Estimates, from a fitted model

For each compound: ML-estimated band gap [eV]; ML-estimated shear modulus G [GPa]
Zn2Ni9W3O20 is 2.91 73
TaZn2HO5 is 3.91 44.4
Ce2SeI2O11 is 3.63 26.7
ScIO2 is 2.41 33.9
Ag2Se0.97S0.03 is 0.36 13.2
Eu2Sc5Se12P is 1.13 26.6
Dy0.97Ho0.03H3O3 is 5.59 36.3
K3GaS3 is 3.54 10.1
Lu4Hf2.85Sn0.15O12 is 5.49 91
GdH6S2NO9 is 5.99 16.9
Pd0.95Pt0.05P3 is 0.68 58
Bi0.96In0.04S (P-3m1, #164) is 0.55 17.6
YLa(TaO4)2 is 4.58 71
Ca0.8Y0.01F2.2 is 3.54 26.9
CuAg2GeSe4 is 0.89 15.8
Li2Cu3(B4Te7)4 is 1.11 16.5
BaTm1.2Lu0.8Te4 is 1.35 22.0
BiBr0.84Cl0.16O (P4/nmm, #129) is 2.76 23.7
GdAsSe4 is 1.44 16.9
SrH2Br2O7 is 5.14 17.0
Na1.9K0.1Te is 2.45 11.3
EuS0.9Se0.1 is 1.73 35.2
Sr2BeN2 is 1.87 33.9
Ni0.04Co2.96Se4 is 0.30 43.3